Within ML-r²SCAN, LaMg2TaN4 in #31 (at 300 kelvin) is found to have a frequency at 50% cumulative lattice thermal conductivity of 47 cm-1. BaCa2Cu2 in #36 was studied in ML-r2SCAN+rVV10, where its imaginary part of the dielectric constant due to interband transitions at 1.5 eV equals 16.